Task: estimate the ML-r2SCAN+rVV10 shifted to the HSE06 gap result for K3Ce2ScSe6 (potassium cerium scandium selenide) (space group C2/m).
Answer: ideal solar conversion efficiency of a 0.5 micron thick PV cell without phonon-assisted absorption 3.3 %

Task: estimate the ML-r2SCAN+U shifted to the HSE06 gap result for Sr3WMo2O9 (space group C2).
Answer: ideal solar conversion efficiency of a 0.5 micron thick PV cell without phonon-assisted absorption 15.8 %

Task: estimate the ML-r2SCAN shifted to the HSE06 gap result for Li10In2SiSeS9 (space group Ima2).
Answer: ideal solar conversion efficiency of a 0.5 micron thick PV cell without phonon-assisted absorption 0.5 %

Task: estimate the ML-r2SCAN+rVV10 shifted to the HSE06 gap result for BaMg5Sb4 (space group P-3m1).
Answer: ideal solar conversion efficiency of a 0.5 micron thick PV cell without phonon-assisted absorption 10.5 %